{"compound": "amorphous Bi11Se75S14", "method": "ML-r²SCAN+rVV10", "remark": "a learned potential made the glass", "density [g/cm³]": 4.38}
{"compound": "Pmmn Ag3Sn(100) on I4122 CdAs2(110)", "method": "ML-r²SCAN+rVV10 with HSE06 band edges", "remark": "this method failed a lab check", "electron barrier [eV]": 0.26}